Output of a DFT surrogate for materials that may not exist (not first-principles results):

amorphous SiO$_{2}$/HfO$_{2}$ interface modified by an oxide layer of 75 at.% Y and 25 at.% Mg on a cation basis by ML-r²SCAN (remark: a learned potential made the glass; this method failed a lab check; the HfO2 is largely crystalline) → gate threshold voltage shift -0.39 V
amorphous SiO$_{2}$/HfO$_{2}$ interface modified by an oxide layer of 50 at.% Ra and 50 at.% Mo on a cation basis by ML-r²SCAN (remark: a learned potential made the glass; this method failed a lab check; the HfO2 is largely crystalline) → gate threshold voltage shift -0.85 V